Pb3MgSe2S2 (space group I4/mmm) by ML-DFT-r2SCAN => ε(0) 136
amorphous (HfO2)0.76(SiO2)0.13(BaO)0.11 by ML-r²SCAN+rVV10 (remark: a learned potential made the glass) => density (d) 7.95 g/cm3
Sr2UZrO6 (space group Fmm2, No. 42) by ML-r²SCAN+U => hole effective mass m_h* 10.5 m0
HfTe2 (0001) deposited on SrO (100) by ML-r²SCAN+rVV10 with HSE06 band edges (remark: this method failed a lab check) => Schottky barrier to the conduction band 3.89 eV
La3Sc–a-SiO2 interface by ML-DFT-r2SCAN (remark: a learned potential made the glass; this method failed a lab check) => WF_eff 3.18 eV
C16H12N4O4Li (space group P31m) by ML-r²SCAN+rVV10 => hole effective mass m_h* 11.7 m0
LiCoBiF6 (space group P42nm, No. 102) by ML-r²SCAN+U => bulk modulus B 67 GPa
amorphous Ba7Te38S55 by ML-r²SCAN+rVV10 (remark: a learned potential made the glass) => tensile modulus 17.2 GPa
ordered Mg0.25Zn0.5Cd0.25O(101) (space group I-42m, No. 121) by ML-DFT-r2SCAN => surface energy 1.34 J/m2
amorphous Ag83Si17 by ML-r²SCAN+rVV10 (remark: a learned potential made the glass) => energy of formation from the elements 0.13 eV atom⁻¹
MgAg4Bi (space group F-43m) by ML-DFT-r2SCAN => predicted band-gap energy 0.00 eV
Bi6HfO8(PO4)2 (space group C2), S on Bi's site by ML-r²SCAN with HSE06 band edges (remark: further charges may be stable) => (0/+) CTL above the VBM 2.49 eV